ML-r²SCAN shifted to the HSE06 gap predicts that KScO2 in P63/mmc has a theoretical maximum power conversion efficiency of a 0.5 μm thick solar cell from direct absorption of 0 %.

ML-r²SCAN shifted to the HSE06 gap predicts that Ti8ZnBa3O8N8 in P1 has a theoretical maximum power conversion efficiency of a 0.5 μm thick solar cell from direct absorption of 3 %.